Surrogate-model predictions

{"formula": "polar orthorhombic HfO₂", "sg": "Pca2₁, No. 29", "case": "Lu replacing Hf adjacent to a Na interstitial", "xc": "estimated HSE06 hybrid DFT", "remark": "shallow levels aren't counted", "E_CBM - E(0/+) [eV]": 5.66}